| crystal | space group | method | result |
|---|---|---|---|
| Ba3CaO4 | Cmmm, No. 65 | ML-r2SCAN | shear wave velocity 2.68 km/s |
| HfTi2Si6N12 | Cmcm | ML-r2SCAN | magnetization M 0.000 μ_B/atom |
| Sr2Rh2Pd | C2/c | ML-r2SCAN | bulk resistivity times mean free path along the axis where the product is largest 65 ×10⁻¹⁶ Ω m² |
| Zr2RhPd | Amm2, No. 38 | ML-r2SCAN | interband part of Im ε(ω) at a photon energy of 0.75 eV 47.5 |
| RhCrO3 | R-3 | ML-r2SCAN+U | site magnetic moment (max.) 2.41 μ_B |
| Cs2LaScTe4 | P2/m, No. 10 | ML-r2SCAN shifted to the HSE06 gap + spin-orbit coupling | refractive-index anisotropy at 589 nm 0.40 |
| MgIn2O2S2 | R-3m | ML-r2SCAN+rVV10 shifted to the HSE06 gap | real part of the refractive index for E ∥ c at 589 nm 2.31 |
| BaU2V | P4/mmm | ML-r2SCAN | interband part of Im ε(ω) at a photon energy of 5 eV 5.92 |